# A fitted model's guesses for materials that may not exist

At the ML-r2SCAN shifted to the HSE06 gap level, SnPdF4 [I4/mcm, tetragonal] shows a refractive index at 589 nm of 2.0.

According to ML-r2SCAN+rVV10 shifted to the HSE06 gap, Cs2SrCaCl6 [Fm-3m] has a refractive index at 589 nm of 1.7.

At the ML-r2SCAN shifted to the HSE06 gap+SOC level, SiTe [Cm, monoclinic] shows a refractive index at 589 nm of 3.3.

At the ML-r2SCAN+rVV10 shifted to the HSE06 gap level, Zn15H9IN2O [P-1, triclinic] shows a refractive index at 589 nm of 3.0.

At the ML-r2SCAN shifted to the HSE06 gap level, AgLiF4 [P21/c, monoclinic] shows a refractive index at 589 nm of 1.9.

At the ML-r2SCAN+rVV10 shifted to the HSE06 gap level, Fr3BiF6 [I-4, tetragonal] shows a refractive index at 589 nm of 1.6.

At the ML-r2SCAN shifted to the HSE06 gap level, Fr2Ge(LaO3)2 [R-3m] shows a refractive index at 589 nm of 2.0.

At the ML-r2SCAN+rVV10 shifted to the HSE06 gap level, C13H15Br2NO2 [P-1, triclinic] shows a refractive index at 589 nm of 1.8.

According to ML-r2SCAN+U+rVV10 shifted to the HSE06 gap, Rb3Ta2NBr10 [I4/mmm, tetragonal] has a refractive index at 589 nm of 2.1.

At the ML-r2SCAN+rVV10 shifted to the HSE06 gap level, Si9H6S2 [P43212, tetragonal] shows a refractive index at 589 nm of 2.9.

At the ML-r2SCAN shifted to the HSE06 gap+SOC level, Cs2LaSb2Se3O10F3 [Cm, monoclinic] shows a refractive index at 589 nm of 1.9.

According to ML-r2SCAN+U shifted to the HSE06 gap, Sc2FeAl2HSi4BO16 [P-1] has a refractive index at 589 nm of 1.8.

According to ML-r2SCAN+rVV10 shifted to the HSE06 gap, NpSe2I2 [C2/m, monoclinic] has a refractive index at 589 nm of 2.8.

At the ML-r2SCAN shifted to the HSE06 gap level, InGa3N4 [Cm] shows a refractive index at 589 nm of 2.5.

At the ML-r2SCAN+rVV10 shifted to the HSE06 gap level, CsS2Se3 [Pnma, orthorhombic] shows a refractive index at 589 nm of 2.9.

At the ML-r2SCAN+rVV10 shifted to the HSE06 gap level, PrLuSe3 [Cmcm, orthorhombic] shows a refractive index at 589 nm of 3.0.